Neural-network predictions for real and hypothetical materials (not simulated directly):

We ran an ML model of the study of a defect (r²SCAN+rVV10, against HSE06's band edges) on Cd on Ba's site in BaSe (space group P63/mmc) (remark: further charges may be stable) and found that its defect formation energy E_f (EF at midgap, most favorable chemical potentials) is 1.1 eV. We ran ML-r²SCAN+rVV10 on tetragonal Th₂N₂Te(102)/cubic ZnSe(110) (remark: this method failed a lab check) and found that its work of interfacial separation is 0.7 J/m². We ran ML-r2SCAN meta-GGA on a neutral P vacancy in TiP (space group Pnma) (P-rich) and found that its ΔEf is 3.4 eV. When cubic antiperovskite Na₃OCl(110)/cubic CeO₂(111) is calculated with ML-r²SCAN+rVV10 (remark: this method failed a lab check), the work of interfacial separation is 0.6 J/m². When monoclinic IAuSeF(001) surface (space group P2₁/m) is calculated with ML-r2SCAN meta-GGA, the valence band maximum below the vacuum level is 6.2 eV. We ran ML-r²SCAN+U on a neutral vacant O site (Va_{O}) in orthorhombic Pb₄AlWO₈ (space group Cmmm) (O-rich) and found that its ΔEf is 4.2 eV. When a Se-on-Mo antisite defect (Se_{Mo}) in monoclinic Mo₂Se₅ (space group C2/m) is calculated with ML-HSE06 hybrid DFT (remark: further charges may be stable), the charge-state transition level (0/−) referenced to the VBM is 0.7 eV. When the junction between AlAs₀.₅Sb₀.₅ and In₀.₇₅Al₀.₂₅P grown on InP(110) is calculated with ML-HSE06 with spin–orbit coupling (remark: this method failed a lab check), the conduction band lineup (In₀.₇₅Al₀.₂₅P measured from AlAs₀.₅Sb₀.₅) is -0.3 eV. When yellow TlI(001) deposited on trigonal Te(101̄0) is calculated with ML-r²SCAN+rVV10 with HSE06 band edges, the valence band lineup (TlI measured from Te) is -0.9 eV. We ran ML-r2SCAN meta-GGA on triclinic Ba₄GaBiOs₂O₁₂ (space group P1̄) and found that its average electron effective mass is 2.4 m0. We ran ML-r²SCAN+rVV10 on the TaN(110) (rock salt type)/Ca(111) interface (remark: this method failed a lab check) and found that its work of separation (WoS) is 2.7 J/m². When Ga3Ir7Si4 (space group C2/m) is calculated with ML-r2SCAN meta-GGA, the plasma energy ħω_p is 3.7 eV.